Estimates only: a machine-learned model predicted what each named method would give, and no value below is a calculation or measurement. Some random noise has been added.

Evaluating the segregation energy (best interface site versus semiconductor bulk, negative values favour pile-up) for B occupying one Si site at the interface between MnSi and SiGe(100) (remark: an idealized interface) with ML-r2SCAN gives about -0.6 eV.
For the pair binding energy (neutral defects, positive = bound) for the nickel interstitial paired with a fluorine dopant on a phosphorus site ($\mathrm{Ni_{i}}$–$\mathrm{F_{P}}$) in GaP, the ML-HSE06 value is 1.7 eV.
For reference, the ML-HSE06 pairing energy for neutral pair from neutral constituents (positive if bound) for the chlorine–chromium complex (Cl_i–Cr_Al) in alpha-Al2O3 is about 2.5 eV.
The table lists the ML-HSE06 binding energy (positive if they attract) (between neutral defects) for Cr on Ge's site next to interstitial Cl in diamond-cubic Ge (Fd-3m) as about 0.8 eV.
Note that the ML-HSE06 association energy (neutral defects, energy released on pairing) for the Re–H complex (Re_Si–H_i) in zinc-blende Si0.5Ge0.5 (long-range-ordered alloy) is 2.3 eV.
At the ML-r2SCAN level, the segregation energy per dopant atom for the NbRh₃/Si(100) heterointerface hosting Zn at an interstitial site (remark: an idealized interface) is about -2.0 eV.
If you need the relaxed separation energy per unit area for In(101) bonded to SrO(001) with 11.8 F atoms per square nanometre in between (remark: not checked against measurements), ML-r2SCAN gives about 1.0 J m⁻².
Going by ML-r2SCAN, the impurity-modified work of separation for the Rh(111)/Pt-terminated PtCoO₂(0001) interface after the addition of Cl at a coverage of 0.29 ML (remark: not checked against measurements) should be 1.7 J m⁻².
